Surrogate-model predictions for real and hypothetical materials

| crystal | symmetry | theory | surface energy γ [J m-2] |
|---|---|---|---|
| InO₂F₄ (100) surface | C2/m | ML-r2SCAN+rVV10 | 0.3 |